Neural-network predictions (not first-principles results)

CsNdGeS6 (P6_3mc), evaluated at temperature T = 300 K by ML-r2SCAN meta-GGA => median relaxation time of heat-carrying phonons 9.8 ps
Ca3S2O8(OH)2 (P-1), evaluated at temperature T = 300 K by ML-r2SCAN meta-GGA => median relaxation time of heat-carrying phonons 3.29 ps
Mg7Al23Te31 (P63mc), at 300 K by ML-r2SCAN+rVV10 => median relaxation time of heat-carrying phonons 40.1 ps
FeCo2Si3O9 (P2_1/c), evaluated at temperature T = 300 K by ML-r2SCAN+U => median relaxation time of heat-carrying phonons 7.4 ps
Cu3Zn(P2O7)2 (P1), evaluated at temperature T = 300 K by ML-r2SCAN+U => median relaxation time of heat-carrying phonons 4.3 ps
MnTl2Si3B2O13 (P-1), evaluated at temperature T = 300 K by ML-r2SCAN+U => median relaxation time of heat-carrying phonons 2.15 ps
Ca3SrMg4F16 (Cm), evaluated at temperature T = 300 K by ML-r2SCAN meta-GGA => median relaxation time of heat-carrying phonons 1.65 ps
CsRb3Pt2Cl12 (Cc), evaluated at temperature T = 300 K by ML-r2SCAN+rVV10 => median relaxation time of heat-carrying phonons 7.6 ps
Ga7Se10 (R32), evaluated at temperature T = 300 K by ML-r2SCAN+rVV10 => median relaxation time of heat-carrying phonons 55 ps
AgV(SO4)2 (C2/m), at 300 K by ML-r2SCAN+U => median relaxation time of heat-carrying phonons 0.71 ps
ZnScO(PO4) (C2/c), at 300 K by ML-r2SCAN+U => median relaxation time of heat-carrying phonons 1.41 ps
ZnMnC4O8 (Cm), evaluated at temperature T = 300 K by ML-r2SCAN+rVV10 => median relaxation time of heat-carrying phonons 3.87 ps
Y6MnSi2S14 (P1), evaluated at temperature T = 300 K by ML-r2SCAN meta-GGA => median relaxation time of heat-carrying phonons 10.0 ps
CuZnSO4 (Imma), evaluated at temperature T = 300 K by ML-r2SCAN meta-GGA => median relaxation time of heat-carrying phonons 6.6 ps
VGaC2 (I-42d), at 300 K by ML-r2SCAN meta-GGA => median relaxation time of heat-carrying phonons 36.9 ps
PdAlF7 (P2_1/c), evaluated at temperature T = 300 K by ML-r2SCAN+rVV10 => median relaxation time of heat-carrying phonons 9.3 ps
Ga3InO7 (P2_1), evaluated at temperature T = 300 K by ML-r2SCAN+U => median relaxation time of heat-carrying phonons 12.7 ps
AgAuGa2S4 (I-4), at 300 K by ML-r2SCAN meta-GGA => median relaxation time of heat-carrying phonons 1.90 ps
MgGeN2 (I-42d), evaluated at temperature T = 300 K by ML-r2SCAN meta-GGA => median relaxation time of heat-carrying phonons 38.8 ps
TlAgRu2S4 (P-1), evaluated at temperature T = 300 K by ML-r2SCAN+rVV10 => median relaxation time of heat-carrying phonons 3.25 ps
BaZn(CO3)F2 (P6_3/m), evaluated at temperature T = 300 K by ML-r2SCAN meta-GGA => median relaxation time of heat-carrying phonons 4.7 ps
Mg2Ta2O7 (P-1), evaluated at temperature T = 300 K by ML-r2SCAN meta-GGA => median relaxation time of heat-carrying phonons 7.9 ps
KCrPS4 (I4mm), at 300 K by ML-r2SCAN meta-GGA => median relaxation time of heat-carrying phonons 2.07 ps
Sr2Al2GeO7 (P2_1), evaluated at temperature T = 300 K by ML-r2SCAN meta-GGA => median relaxation time of heat-carrying phonons 14.6 ps